Estimates for ideal, clean interfaces

Cmcm Nb2B3(010) on P4/mbm RbAlF4(001) / surrogate r2SCAN+rVV10 (remark: this method failed a lab check: work of separation) / work of separation 0.18 J/m²
Rh2P (110) (Fm-3m) with a LuIr2 (110) (Fd-3m) overlayer / surrogate r2SCAN+rVV10 / work of separation 4.01 J/m²
HoRh (110) (Pm-3m) with a Cu2GeTe3 (010) (Imm2) overlayer / surrogate r2SCAN+rVV10 / work of separation 1.81 J/m²
ScPtSb (110) (F-43m) with a HoMg (110) (Pm-3m) overlayer / surrogate r2SCAN+rVV10 (remark: this method failed a lab check: work of separation) / work of separation 2.35 J/m²